{"formula": "P63mc PbI2(0001) [4H polytype] on F-43m CuCl(110)", "xc": "ML-r²SCAN+rVV10", "remark": "this method failed a lab check", "work of separation (WoS) [J/m²]": 0.17}